A fitted model's guesses for known or invented materials (not simulated directly):

Crystal	Method	Remark	n-type Schottky barrier [eV]
Pt3Pb on N-terminated diamond(001)	ML-r²SCAN with HSE06 band edges	this method failed a lab check	3.29
PtSn4 deposited on ZnS(001)	ML-r²SCAN with HSE06 band edges	this method failed a lab check	1.46
RuO2 deposited on SiGe(100)	ML-r²SCAN with HSE06 band edges	this method failed a lab check	0.70
ErSb on β-Ga2O3(-201)	ML-r²SCAN with HSE06 band edges	this method failed a lab check; 4f levels left out	-0.11
TiNi2Ga deposited on H-terminated diamond(100)	ML-r²SCAN with HSE06 band edges	this method failed a lab check	4.91
HfMo2 deposited on BeTe(001)	ML-r²SCAN with HSE06 band edges	this method failed a lab check	1.80
NbSi2 deposited on GaN(10-10)	ML-r²SCAN with HSE06 band edges	this method failed a lab check	0.68
Ta5B6 deposited on ZnO(000-1)	ML-r²SCAN with HSE06 band edges	this method failed a lab check	0.07
Ti4P3 deposited on SiGe(110)	ML-r²SCAN with HSE06 band edges	this method failed a lab check	0.60
ErGa2 deposited on Si(111)	ML-r²SCAN with HSE06 band edges	this method failed a lab check; 4f levels left out	0.30
ZrPt3 deposited on 4H-SiC(0001)	ML-r²SCAN with HSE06 band edges	this method failed a lab check	1.80
Ni2Ga3 deposited on GaAs(100)	ML-r²SCAN with HSE06 band edges	this method failed a lab check	0.66
HfSn deposited on Si(100), with Bi segregation	ML-r²SCAN with HSE06 band edges	this method failed a lab check	0.24
W5Si3 on 3C-SiC(110)	ML-r²SCAN with HSE06 band edges	this method failed a lab check	0.54
HfRu deposited on Si(100)	ML-r²SCAN with HSE06 band edges	this method failed a lab check	0.36
YAg deposited on 6H-SiC(0001)	ML-r²SCAN with HSE06 band edges	this method failed a lab check	1.07